Source of all values: a machine-learned model estimating the named method's output, not calculations or measurements. Some random noise has been added.

We report the estimated r2SCAN segregation energy (dopant energy at the best interface site minus that inside the semiconductor) for Cu at an interstitial site placed at the Ga (α-gallium)-on-Si(001) interface (remark: an idealized interface) as -1.2 eV.
With estimated r2SCAN, the best-site segregation energy for Sn on a host lattice site at the boundary between Si(001) and a film of Mg (remark: an idealized interface) is about -0.5 eV.
Estimated energy of segregation (dopant at the optimal interface site minus dopant in the semiconductor) for an extra Sc atom between lattice sites where CoSi2 meets SiGe(110) (remark: an idealized interface) (estimated r2SCAN): about -2.7 eV.
The estimated r2SCAN data give the interfacial dopant segregation energy for one Al atom in place of a host Ge atom in the interfacial region of Sc (hcp)/Ge(110) (remark: an idealized interface) as -0.7 eV.
With exchange and correlation described by estimated r2SCAN, the segregation energy per atom (most stable interface position minus a position inside the semiconductor) for the C interstitial located at the Ge(111)/C49-TiSi2 boundary (remark: an idealized interface) is about -3.6 eV.
Estimated r2SCAN bulk-to-interface transfer energy (dopant energy at the best interface site minus that in the semiconductor) for Ru at an interstitial site at the W (bcc)/Ge(110) interface (remark: an idealized interface): -3.22 eV.
In estimated r2SCAN, the interfacial segregation energy (energy at the preferred interface site, taking the semiconductor interior as zero) associated with one C atom in place of a host Si atom in the interfacial region of amorphous Si0.7Ge0.3O2/Si(001) (remark: an idealized interface; a learned potential made the glass) is -0.7 eV.
Density functional theory with estimated r2SCAN puts the interface segregation energy (lowest-energy interface site minus semiconductor bulk site) for substitutional Te on the Si site placed at the ScNi2Ga (relaxed from COD 1523490)-on-Si(001) interface (remark: an idealized interface) at -1.65 eV.
This section concerns S at an interstitial site at the ScRu/Si(001) interface (remark: an idealized interface), whose interfacial segregation energy (energy at the preferred interface site, taking the semiconductor interior as zero) in estimated r2SCAN is about -2.7 eV.
System: a single Mo interstitial at the interface that Ge(111) forms with Li (bcc) (remark: an idealized interface); functional: estimated r2SCAN; segregation energy (final minus initial energy as the dopant leaves the semiconductor interior for the best interface site): about -2.0 eV.
What does estimated r2SCAN give for the segregation energy (final minus initial energy as the dopant leaves the semiconductor interior for the best interface site) of interstitial Mn at the interface of Ge(001) with an overlayer of Sc5Si3 (remark: an idealized interface)? about -2.9 eV.
Modelling the Mg-on-Si substitution at the boundary between SiGe(001) and a film of Zr5Ge3 (Mn5Si3 type) (remark: an idealized interface) with estimated r2SCAN, one finds that the minimum segregation energy (interface minus semiconductor interior, at the most favourable site) is -1.9 eV.
In the estimated r2SCAN description of interstitial Ta where Ta meets Si(001) (remark: an idealized interface), the interface segregation energy (lowest-energy interface site minus semiconductor bulk site) is about -2.9 eV.
Within the estimated r2SCAN approximation, the best-site segregation energy for Zn on the Si sublattice at the interface of Ni3B on Si(110) (remark: an idealized interface) takes the value about -1.6 eV.
When an interface between RhGe (MnP type) and Si(001) containing substitutional N (remark: an idealized interface) is treated with estimated r2SCAN, the dopant segregation energy (best interface site relative to the semiconductor interior, negative if the interface is preferred) is -2.0 eV.
For NiAl on Si(110) with a single Sn atom replacing Si at the interface (remark: an idealized interface), the estimated r2SCAN interfacial segregation energy is -0.4 eV.
In the estimated r2SCAN description of an extra Ta atom between lattice sites sitting between the CoSi (FeSi type) film and the Ge(111) surface (remark: an idealized interface), the interface segregation energy (referenced to the dopant inside the semiconductor, negative if the best interface site attracts it) is -2.66 eV.
The estimated r2SCAN number for the segregation energy per dopant atom of Si on the Ge sublattice at the interface that Ge(001) forms with amorphous TiO2 (remark: an idealized interface; a learned potential made the glass) is -1.8 eV.
